Estimates, from a fitted model

Columns: ML-estimated hardness H [GPa]; ML-estimated formation enthalpy [eV per atom]; ML-estimated volume per atom [Å³ per atom]
HgNiAgGeSe4 = 1.7 -0.27 23.4
TmPd2Ge = 3.9 -0.95 17.32
Ta0.7Ti0.3C = 28 -0.85 10.74
Tm0.9Co0.05Fe5.95Sn6 = 5.8 -0.14 16.96
Pt0.87Au0.13 = 1.2 0.02 15.22
AgBSe2 = 3.2 -0.17 19.10
As0.98N0.02 = 1.6 0.02 22.2
tetragonal Ti3Si [P4_2/n, no. 86] = 11 -0.54 16.10
rhombohedral Al3.02As0.98 [R-3m, no. 166] = 3.6 -0.18 19.61
TiMn6C6 = 19 -0.19 9.02
NaTa0.7Sb0.3O3 = 6.0 -2.56 12.03
TaVTi2 = 3.7 -0.01 16.76
GdSb3 = 2.0 -0.66 27.2
Ga2SmClO4 = 5.6 -2.67 14.37
Hf2Co = 6.5 -0.35 18.01
Zr2.15Os3Ir2O2 [P4/mbm] = 12 -1.10 13.84